Neural-network predictions for materials that may not exist (not simulated directly)

With ML-DFT (r2SCAN), we obtain for Sn₂WOs [#225] a formation energy of 0.26 eV per atom. Calculations on the (11-20) surface of CH3O3PPb [R-3] (from the bulk band edges) with ML-r²SCAN+rVV10 yield an ionization potential of 6.41 eV.